None of the values below was calculated or measured; each is a machine-learned estimate of what the named method would yield. Some random noise has been added.

Method: estimated r2SCAN; property: relaxed work of adhesion; structure: Re(0001)/wurtzite-type AlN(11-20) with 5.0e14 C atoms per square centimetre between film and substrate (remark: not checked against measurements); value: about 2.14 J/m2.
The predicted interfacial dopant segregation energy for Ga on the Si sublattice at the boundary between Si(110) and a film of TaC (rock salt) (remark: an idealized interface), using estimated r2SCAN, is -1.0 eV.
The interface segregation energy (lowest-energy interface site minus semiconductor bulk site) obtained with estimated r2SCAN for an interstitial Cr atom at the junction of Zr2Si and Si(111) (remark: an idealized interface) is about -2.1 eV.
Result for the first-neighbour pair formed by interstitial Li and Mn at a site normally held by Ge in Ge, estimated HSE06 level, defect-pair binding energy (all species neutral, positive for attraction): about 1.3 eV.
Turning to one Sn atom in place of a host Si atom at the interface between Na and SiGe(001) (remark: an idealized interface), the estimated r2SCAN interfacial dopant segregation energy amounts to -0.1 eV.
If you need the relaxed film-substrate work of separation for the La(111)/rock salt-type TaC(110) boundary decorated with 11.9 atoms/nm² of Cl (remark: not checked against measurements), estimated r2SCAN gives about 2.0 J/m2.
Q: What is the estimated HSE06 binding energy (neutral pair relative to its separate neutral parts, positive if bound) for the Pt_i defect adjacent to one Fe atom in an interstitial position in Si (Fd-3m)? A: about 1.6 eV.
The estimated HSE06 number for the defect-defect binding energy of Te on a host lattice site immediately neighbouring a single Hf interstitial in silicon (remark: all defects neutral) is 0.7 eV.
The estimated HSE06 incremental binding energy (separate cluster and interstitial minus the combined complex, all neutral) for the complex formed when interstitial vanadium joins a vacancy with four Sn on neighbouring lattice sites in silicon is 1.9 eV.
The estimated HSE06 result for the pair binding strength (energy by which the neutral pair lies below its separate neutral constituents) of Ga substituting for Ge directly beside the Nb_i defect in SiGe, ordered as zinc blende (the real alloy is random) is 1.4 eV.
This section concerns the LaGe (relaxed from COD 7222537)/SiGe(001) interface with Al at an interstitial site (remark: an idealized interface), whose segregation energy in estimated r2SCAN is -3.29 eV.
Density functional theory with estimated r2SCAN puts the bulk-to-interface transfer energy (dopant energy at the best interface site minus that in the semiconductor) for an extra Ni atom between lattice sites at the boundary between Si(110) and a film of IrO2 (rutile type) (remark: an idealized interface) at -0.94 eV.
Note that the estimated HSE06 overall binding energy for a vacancy decorated with one Mg and three In on adjacent substitutional sites in Ge (Fd-3m) (remark: all defects neutral) is 4.3 eV.
